Estimates from a network trained on simulations for possibly hypothetical materials:

* Mg2AsPH2O8 in No. 15: ML-r2SCAN and HSE06 optical birefringence 0.036